# Output of a DFT surrogate for known or invented materials (not first-principles results)

With ML-DFT-r2SCAN, we obtain for the (10-10) facet of trigonal Ba₁₆Mg₇In₂O₂₆ (space group P321, No. 150) a filled surface states above valence top of 0.22 eV.
Calculations on the (11-2) facet of monoclinic MoVF₅ (space group C2/c, No. 15) with ML-r2SCAN+U yield a filled surface states above valence top of 0.30 eV.